Machine-learning estimates for possibly hypothetical materials (not calculations):

PtTe₂ monolayer/ZrTe₂ interface by ML-r2SCAN+rVV10 → unrelaxed W_sep 0.26 J/m²
MoSe₂ monolayer/WSi₂(110) interface by ML-r2SCAN+rVV10 → unrelaxed W_sep 0.84 J/m²